Compound	Space group	Functional	Bare plasma frequency ω_pl [eV]
La₅Sn₂	C2/c, No. 15	ML-r²SCAN	1.66
Cu₃Be₈Al	R3m, No. 160	ML-r²SCAN	4.91
YTa₂Se₆	C2/m, No. 12	ML-r2SCAN+rVV10	2.49
Hf₆TeAs₂	P6̄2m, No. 189	ML-r²SCAN	2.29